Approximate values from a learned model for materials that may not exist

According to ML-HSE06 on a learned potential's paths, vacancy-mediated Ca self-diffusion in CaSi2O5 (Pnma) (ion charge: 2, path: the easiest) has a diffusion barrier of 2.02 eV.
At the ML-HSE06 on a learned potential's paths level, vacancy-mediated Ge self-diffusion in germanium monoxide (Pnma) (ion charge: 2, path: the easiest) shows a diffusion barrier of 0.81 eV.